compound, space group, theory, SOC-induced spin-splitting parameter α (conduction band) [eV Å]
Ag2 Ba1 F4, No. 88, ML-r2SCAN with spin–orbit coupling, 0.000
Ga4 Ge1 Sb2 Se1, No. 5, ML-r2SCAN with spin–orbit coupling, 0.147
O7 Pd2 Rb2 Si2, No. 164, ML-r2SCAN with spin–orbit coupling, 0.000
I18 Sn2 Sr1 Zr3, No. 14, ML-r2SCAN with spin–orbit coupling, 0.000